Output of a DFT surrogate for materials that may not exist.

crystal, symmetry, functional, unsigned hydrostatic piezo coefficient dh [pC/N]
Hf3Ga3SbV2O14, "P321, No. 150", ML-r2SCAN, 0.31